Surrogate-model predictions

{"formula": "Pbcn FeAl3Si2(001) on R-3m KLaS2(10-14)", "xc": "estimated r2SCAN+rVV10", "remark": "this method failed a lab check: work of separation", "separation work [J/m²]": 1.33}
{"formula": "Ir(001)/Sc2Si2O7(110) (thortveitite type) stack", "xc": "estimated r2SCAN+rVV10", "remark": "this method failed a lab check: a work of adhesion's change between two substrates", "ideal work of separation (W_sep) [J/m²]": 1.18}
{"formula": "Fm-3m ThN(100) on R-3c AlF3(01-12)", "xc": "estimated r2SCAN+rVV10", "remark": "this method failed a lab check: work of separation", "separation work [J/m²]": 1}
{"formula": "Ba(110)/ThO2(110) (fluorite type) stack", "xc": "estimated r2SCAN+rVV10", "remark": "this method failed a lab check: a work of adhesion's change between two substrates", "ideal work of separation (W_sep) [J/m²]": 0.85}